Within ML-r2SCAN with hybrid band edges, amorphous La0.7B0.3O1.5 on GaN (remark: a learned potential made the glass; this method failed a lab check) is found to have an electron barrier of 2.17 eV.

a La0.6Si0.4O1.03N0.44/GaN gate stack was studied in ML-r2SCAN with hybrid band edges (remark: a learned potential made the glass; this method failed a lab check), where its electron barrier equals 1.76 eV.

a Sc0.7Al0.3O1.5/single-layer WS2 gate stack was studied in ML-r2SCAN with hybrid band edges (remark: a learned potential made the glass; this method failed a lab check), where its electron barrier equals 2.34 eV.

a Ta2Zr2O9/single-layer WSe2 gate stack was studied in ML-r2SCAN with hybrid band edges (remark: a learned potential made the glass; this method failed a lab check), where its electron barrier equals 0.59 eV.

a Hf0.8Nd0.2O1.9/4H-SiC gate stack was studied in ML-r2SCAN with hybrid band edges (remark: a learned potential made the glass; this method failed a lab check; 4f levels left out), where its electron barrier equals 0.72 eV.

a Hf0.8Mg0.2O1.8/InGaAs2 gate stack was studied in ML-r2SCAN with hybrid band edges (remark: a learned potential made the glass; this method failed a lab check), where its electron barrier equals 2.94 eV.

a Dy2Si2O7/GaSb gate stack was studied in ML-r2SCAN with hybrid band edges (remark: a learned potential made the glass; this method failed a lab check; 4f levels left out), where its electron barrier equals 2.94 eV.

a Ti0.6Nb0.4O2.2/single-layer MoSe2 gate stack was studied in ML-r2SCAN with hybrid band edges (remark: a learned potential made the glass; this method failed a lab check), where its electron barrier equals -0.03 eV.

a Zr0.9Sc0.1O1.42N0.35/4H-SiC gate stack was studied in ML-r2SCAN with hybrid band edges (remark: a learned potential made the glass; this method failed a lab check), where its electron barrier equals -0.15 eV.

a Ta0.7Si0.3O2.35/GaSb gate stack was studied in ML-r2SCAN with hybrid band edges (remark: a learned potential made the glass; this method failed a lab check), where its electron barrier equals 1.49 eV.

an Al0.6Y0.4O1.5/InP gate stack was studied in ML-r2SCAN with hybrid band edges (remark: a learned potential made the glass; this method failed a lab check), where its electron barrier equals 2.72 eV.

Within ML-r2SCAN with hybrid band edges, a GeO1.22N0.52/Ge gate stack (remark: a learned potential made the glass; this method failed a lab check) is found to have an electron barrier of 1.07 eV.

a Zr0.9Si0.1O1.22N0.52/GaN gate stack was studied in ML-r2SCAN with hybrid band edges (remark: a learned potential made the glass; this method failed a lab check), where its electron barrier equals 0.82 eV.

Within ML-r2SCAN with hybrid band edges, a B0.7La0.3O1.5/GaN gate stack (remark: a learned potential made the glass; this method failed a lab check) is found to have an electron barrier of 3.33 eV.

a Si0.9La0.1O1.67N0.19/GaN gate stack was studied in ML-r2SCAN with hybrid band edges (remark: a learned potential made the glass; this method failed a lab check), where its electron barrier equals 3.61 eV.

a Nd0.7Sm0.3O1.5/4H-SiC gate stack was studied in ML-r2SCAN with hybrid band edges (remark: a learned potential made the glass; this method failed a lab check; 4f levels left out), where its electron barrier equals -0.29 eV.